## hexagonal Na₂Ti₆O₁₃ (P6̄2m)
ML-DFT (r2SCAN) results
remark: without LO-TO splitting
top zone-centre optical mode: 922 cm^-1

## C16H15NO2 (P1)
ML-r2SCAN+rVV10 results
remark: without LO-TO splitting
top zone-centre optical mode: 3208 cm^-1

## monoclinic Cd₃O₂Se (Cc)
ML-DFT (r2SCAN) results
remark: without LO-TO splitting
top zone-centre optical mode: 442 cm^-1

## HoCo2CuB2 (Cmmm)
ML-DFT (r2SCAN) results
remark: without LO-TO splitting
top zone-centre optical mode: 680 cm^-1

## orthorhombic Rb₃ZrAl₂Ni₃O₉ (Fdd2)
ML-r2SCAN+U results
remark: without LO-TO splitting
top zone-centre optical mode: 869 cm^-1

## Al5Ga5Se10BrCl (P-1)
ML-DFT (r2SCAN) results
remark: without LO-TO splitting
top zone-centre optical mode: 453 cm^-1

## I (Immm)
ML-r2SCAN+rVV10 results
remark: without LO-TO splitting
top zone-centre optical mode: 144 cm^-1

## orthorhombic YInO₃ (Ibca)
ML-r2SCANh results
remark: without LO-TO splitting
top zone-centre optical mode: 622 cm^-1

## NaLi5MgTe4 (Pmmn)
ML-r2SCAN+rVV10 results
remark: without LO-TO splitting
top zone-centre optical mode: 392 cm^-1

## tetragonal SrTi₂As₂O (P4/mmm)
ML-PBEsol+U results
remark: without LO-TO splitting
top zone-centre optical mode: 510 cm^-1

## Al31RhO48 (R3)
ML-DFT (r2SCAN) results
remark: without LO-TO splitting
top zone-centre optical mode: 855 cm^-1

## trigonal Mg₅Sn₂Ru₃F₃₀ (P3m1)
ML-r2SCAN+U results
remark: without LO-TO splitting
top zone-centre optical mode: 710 cm^-1